# Machine-learning estimates for possibly hypothetical materials

Q: What does ML-HSE06 give for Pa2NpO6 (P-3m1)?
A: The predicted electronic band gap is 0.0 eV.

Q: What does ML-DD-r2SCANH with spin-orbit coupling give for majindeite (Mg2Mo3O8)?
A: The predicted electronic band gap is 3.0 eV.